Estimates for ideal, clean interfaces

cubic LaRh2(111) covered by tetragonal FePt(001) by ML-r2SCAN+rVV10 → work of separation (WoS) 3.05 J m-2
P4/mmm CuAu(001) on Cmc21 BaZnF4(010) by ML-r2SCAN+rVV10 (remark: this method failed a lab check: work of separation) → work of separation (WoS) 0.63 J m-2
fluorite ThO2(111) covered by C15 YPt2(111) by ML-r2SCAN+rVV10 (remark: this method failed a lab check: work of separation) → work of separation (WoS) 1.25 J m-2
ε-GaSe(0001) covered by L12 ScRh3(100) by ML-r2SCAN+rVV10 (remark: this method failed a lab check: work of separation) → work of separation (WoS) 1.24 J m-2
tetragonal NbAs(103) covered by hexagonal NbN(10-12) by ML-r2SCAN+rVV10 → work of separation (WoS) 3.06 J m-2
I4/mcm Cr5B3(001) on I4/mmm WSi2(110) by ML-r2SCAN+rVV10 → work of separation (WoS) 5.51 J m-2
tetragonal SrCu2O2(100) covered by rhombohedral HgIn(01-12) by ML-r2SCAN+rVV10 (remark: this method failed a lab check: work of separation) → work of separation (WoS) 1.03 J m-2
orthorhombic Pd7Se4(010) covered by tetragonal NbAs(103) by ML-r2SCAN+rVV10 → work of separation (WoS) 1.96 J m-2
cubic GaP(110) covered by tetragonal Cr5B3(101) by ML-r2SCAN+rVV10 (remark: this method failed a lab check: work of separation) → work of separation (WoS) 2.94 J m-2
CuZn(110)/YF3(111) stack by ML-r2SCAN+rVV10 (remark: this method failed a lab check: a work of adhesion's change between two substrates) → interfacial cleavage energy 0.46 J m-2
orthorhombic InI(010) covered by hexagonal MgTe(10-10) by ML-r2SCAN+rVV10 → work of separation (WoS) 0.34 J m-2
Co(0001)/TaN-ended Ta2N(11−21) stack by ML-r2SCAN+rVV10 (remark: this method has passed no lab check, and failed one on pairs that react) → interfacial cleavage energy 4.34 J m-2
orthorhombic TiGe2(111) covered by hexagonal ZrNi3(10-11) by ML-r2SCAN+rVV10 → work of separation (WoS) 3.73 J m-2
hexagonal Ni3N(10-11) covered by hexagonal MgB2(10-11) by ML-r2SCAN+rVV10 → work of separation (WoS) 4.2 J m-2
rhombohedral Ba3Nb2O8(0001) covered by hexagonal Ta2GaC(0001) by ML-r2SCAN+rVV10 (remark: this method failed a lab check: work of separation) → work of separation (WoS) 0.55 J m-2
cubic GaAs(111)B covered by hexagonal LaBr3(10-10) by ML-r2SCAN+rVV10 → work of separation (WoS) 0.24 J m-2
cubic LaRu2(100) covered by oP10-CrB4(101) by ML-r2SCAN+rVV10 → work of separation (WoS) 3.43 J m-2
AlB2-type YSi2(11-20) covered by B2 YAg(110) by ML-r2SCAN+rVV10 → work of separation (WoS) 2.01 J m-2
trigonal CuScS2(11-20) covered by orthorhombic PtSi(101) by ML-r2SCAN+rVV10 (remark: this method failed a lab check: work of separation) → work of separation (WoS) 1.22 J m-2
Fm-3m Al(100) on Pnnm Pd2B(110) by ML-r2SCAN+rVV10 → work of separation (WoS) 2.77 J m-2
Fm-3m TaN(100) on I41md NbAs(001) by ML-r2SCAN+rVV10 → work of separation (WoS) 3.27 J m-2
orthorhombic RuP2(101) covered by tetragonal MnGa(001) by ML-r2SCAN+rVV10 (remark: this method failed a lab check: work of separation) → work of separation (WoS) 3.4 J m-2
cubic SrS(100) covered by hexagonal Ta2GaC(0001) by ML-r2SCAN+rVV10 (remark: this method failed a lab check: work of separation) → work of separation (WoS) 1.2 J m-2
Pbca ZnSb(100) on R-3m Ba2NF(10-14) by ML-r2SCAN+rVV10 → work of separation (WoS) 0.96 J m-2
Fd-3m ZrMo2(111) on P6422 TaSi2(0001) by ML-r2SCAN+rVV10 → work of separation (WoS) 5.18 J m-2
TiN(001)/zinc blende-structured BN(110) stack by ML-r2SCAN+rVV10 (remark: this method failed its lab check) → interfacial cleavage energy 1.06 J m-2
hexagonal Ta2GaC(0001) covered by orthorhombic PtSi(011) by ML-r2SCAN+rVV10 → work of separation (WoS) 3.9 J m-2
hexagonal WN(10-10) covered by rhombohedral Y2C(10-14) by ML-r2SCAN+rVV10 → work of separation (WoS) 2.47 J m-2
rock-salt NdTe(100) covered by hexagonal Tc(10-10) by ML-r2SCAN+rVV10 → work of separation (WoS) 2.48 J m-2
chalcopyrite CuBS2(103) covered by hexagonal Co(10-11) by ML-r2SCAN+rVV10 (remark: this method failed a lab check: work of separation) → work of separation (WoS) 1.93 J m-2
Cu(111) on YPO4(100) (zircon structure) by ML-r2SCAN+rVV10 (remark: this method failed a lab check: a work of adhesion's change between two substrates) → interfacial cleavage energy 0.76 J m-2
rhombohedral RbDyO2(0001) covered by xenotime TbPO4(100) by ML-r2SCAN+rVV10 → work of separation (WoS) 0.45 J m-2